Properties predicted by machine learning for possibly hypothetical materials (not first-principles results)

an ML model of a learned potential gives Ga0.18Si0.12Te0.29S0.41 glass a dens. of 3.66 g/cm3.
an ML model of a learned potential gives Ga0.23Si0.18Sb0.18Se0.41 glass a dens. of 4.53 g/cm3.
an ML model of a learned potential gives amorphous Ta47Si35La18 oxynitride with 40% N a dens. of 6.09 g/cm3.
an ML model of a learned potential predicts that Si0.27Te0.73 glass has a dens. of 4.47 g/cm3.